Task: estimate the ML-r²SCAN with HSE06 band edges result for a Cr atom occupying a Hf lattice site (CrHf) in HfO₄Pt [P2/c] (remark: further charges may be stable).
Answer: (+/0) CTL above the VBM 0.59 eV